ML-r²SCAN+U predicts that C₁₆H₁₈O₂ in C2/c, No. 15 (at a temperature of 300 K) has a lattice thermal conductivity κ_pure of isotopically pure material of 1.86 W/mK.
ML-r2SCAN predicts that PoSe3 in P2/m has an isotropic average of the lattice thermal conductivity tensor at 300 K without isotopic disorder (phonon Boltzmann equation, r2SCAN meta-GGA) of 1.51 W/mK.
ML-r2SCAN gives AlCe₃S₆ in Cmc2₁, No. 36 (at a temperature of 300 K) a lattice thermal conductivity κ_pure of isotopically pure material of 2.39 W/mK.
ML-r2SCAN gives ordered Mg₀.₄Zn₀.₆Se₀.₂Te₀.₈ in I-4m2, No. 119 an isotropic average of the lattice thermal conductivity tensor at 300 K without isotopic disorder (phonon Boltzmann equation, r2SCAN meta-GGA) of 9.8 W/mK.
ML-r²SCAN+rVV10 gives BaC₈Ir₃La₃Ni in P4₁, No. 76 (temperature: 300) an isotropic average of the lattice thermal conductivity tensor at 300 K without isotopic disorder (phonon Boltzmann equation, r2SCAN meta-GGA) of 3.3 W/mK.
ML-r2SCAN gives Al₂CuLa₃O₁₆V₃ in P2, No. 3 (at a temperature of 300 K) a lattice thermal conductivity κ_pure of isotopically pure material of 2.06 W/mK.
ML-r²SCAN+rVV10 gives Sr2Sc2O2Se3 in P-3m1 (at 300 K) a lattice thermal conductivity κ_pure of isotopically pure material of 5.7 W/mK.
ML-r²SCAN+rVV10 predicts that ordered WSe₁.₅S₀.₅ in P-6m2, No. 187 (temperature: 300) has an isotropic average of the lattice thermal conductivity tensor at 300 K without isotopic disorder (phonon Boltzmann equation, r2SCAN meta-GGA) of 66 W/mK.
ML-r2SCAN gives AlLaO₆Te in P312, No. 149 (temperature: 300) an isotropic average of the lattice thermal conductivity tensor at 300 K without isotopic disorder (phonon Boltzmann equation, r2SCAN meta-GGA) of 8.6 W/mK.
ML-r2SCAN predicts that O₄Si₃ in P4/nmm, No. 129 (at a temperature of 300 K) has a lattice thermal conductivity κ_pure of isotopically pure material of 26.1 W/mK.
ML-r2SCAN gives BaNbVO6 in P3 (at 300 K) a lattice thermal conductivity κ_pure of isotopically pure material of 2.39 W/mK.
ML-r2SCAN predicts that stannite BeCu₂S₄Sn (at a temperature of 300 K) has a lattice thermal conductivity κ_pure of isotopically pure material of 7.8 W/mK.
ML-r2SCAN gives ordered Sn₀.₅Ge₀.₅ in F-43m, No. 216 (temperature: 300) an isotropic average of the lattice thermal conductivity tensor at 300 K without isotopic disorder (phonon Boltzmann equation, r2SCAN meta-GGA) of 43 W/mK.
ML-r2SCAN predicts that As₆Ba₅Sn₂ in Pbam, No. 55 (at a temperature of 300 K) has a lattice thermal conductivity κ_pure of isotopically pure material of 1.50 W/mK.
ML-r²SCAN+rVV10 gives I₂OTa in C2/m, No. 12 (at a temperature of 300 K) a lattice thermal conductivity κ_pure of isotopically pure material of 10.0 W/mK.
ML-r²SCAN+U predicts that InMgMnO₄ in Imma, No. 74 (at a temperature of 300 K) has a lattice thermal conductivity κ_pure of isotopically pure material of 16.2 W/mK.
ML-r2SCAN predicts that Cu₂MgO₄ in I4₁/a, No. 88 (at a temperature of 300 K) has a lattice thermal conductivity κ_pure of isotopically pure material of 5.7 W/mK.
ML-r2SCAN predicts that CsSe₃TiTl in C2/m, No. 12 has an isotropic average of the lattice thermal conductivity tensor at 300 K without isotopic disorder (phonon Boltzmann equation, r2SCAN meta-GGA) of 0.35 W/mK.
ML-r2SCAN gives N₂SnZr in Pna2₁, No. 33 an isotropic average of the lattice thermal conductivity tensor at 300 K without isotopic disorder (phonon Boltzmann equation, r2SCAN meta-GGA) of 9.8 W/mK.
ML-r2SCAN predicts that Ag₂S₁₈Zn₁₇ in P-42₁m, No. 113 (temperature: 300) has an isotropic average of the lattice thermal conductivity tensor at 300 K without isotopic disorder (phonon Boltzmann equation, r2SCAN meta-GGA) of 5.5 W/mK.
ML-r²SCAN+rVV10 gives As₄BeGe₂Mg in I-4, No. 82 (at a temperature of 300 K) a lattice thermal conductivity κ_pure of isotopically pure material of 23.0 W/mK.
ML-r²SCAN+rVV10 gives S₄Sc₂Zn in Fd-3m, No. 227 an isotropic average of the lattice thermal conductivity tensor at 300 K without isotopic disorder (phonon Boltzmann equation, r2SCAN meta-GGA) of 9.4 W/mK.
ML-r2SCAN gives BeCa₅Mn₁₁P₁₂Zn in P1, No. 1 (temperature: 300) an isotropic average of the lattice thermal conductivity tensor at 300 K without isotopic disorder (phonon Boltzmann equation, r2SCAN meta-GGA) of 3.3 W/mK.
ML-r2SCAN gives lutetium arsenate (LuAsO₄) in I4₁/amd, No. 141 an isotropic average of the lattice thermal conductivity tensor at 300 K without isotopic disorder (phonon Boltzmann equation, r2SCAN meta-GGA) of 10.9 W/mK.
ML-r²SCAN+rVV10 predicts that BCa₃P₁₅Si₁₀ in P2₁/c, No. 14 has an isotropic average of the lattice thermal conductivity tensor at 300 K without isotopic disorder (phonon Boltzmann equation, r2SCAN meta-GGA) of 3.4 W/mK.
ML-r²SCAN+rVV10 predicts that manganese(II) chloride (MnCl₂) in R-3m, No. 166 (at a temperature of 300 K) has a lattice thermal conductivity κ_pure of isotopically pure material of 4.1 W/mK.
ML-r2SCAN gives Se₄SrY₂ in Cmcm, No. 63 an isotropic average of the lattice thermal conductivity tensor at 300 K without isotopic disorder (phonon Boltzmann equation, r2SCAN meta-GGA) of 2.12 W/mK.
ML-r²SCAN+rVV10 gives C₉H₁₁FN₂O₃ in P-1, No. 2 (at a temperature of 300 K) a lattice thermal conductivity κ_pure of isotopically pure material of 1.64 W/mK.
ML-r²SCAN+rVV10 gives Ba₃Ga₃S₂Se₂Te₅Y in P-1, No. 2 (at a temperature of 300 K) a lattice thermal conductivity κ_pure of isotopically pure material of 0.88 W/mK.
ML-r²SCAN+rVV10 gives S₂TeZn₃ in Fdd2, No. 43 an isotropic average of the lattice thermal conductivity tensor at 300 K without isotopic disorder (phonon Boltzmann equation, r2SCAN meta-GGA) of 11.3 W/mK.
ML-r²SCAN+U+rVV10 predicts that Cl₆Cs₂FeLi in Fm-3m, No. 225 (at a temperature of 300 K) has a lattice thermal conductivity κ_pure of isotopically pure material of 1.09 W/mK.
ML-r2SCAN predicts that AuCuS₄ in P2/c, No. 13 (at a temperature of 300 K) has a lattice thermal conductivity κ_pure of isotopically pure material of 6.8 W/mK.